Rough figures, taken from calculations and perturbed at random.

Applied to iron in tantalum at 650 K, approximate r2SCAN meta-GGA gives the free energy change per solute atom on segregation from the bulk to grain boundaries as -0.87 eV.
Entry for phosphorus in copper at 500 K: approximate r2SCAN meta-GGA free energy change per solute atom on segregation from the bulk to grain boundaries = about -1.03 eV.
For strontium in gold at 600 K, the approximate r2SCAN meta-GGA free energy change per solute atom on segregation from the bulk to grain boundaries is -0.9 eV.
Based on approximate r2SCAN meta-GGA, the free energy change per solute atom on segregation from the bulk to grain boundaries for selenium in tantalum at 600 K is estimated at -2.99 eV.
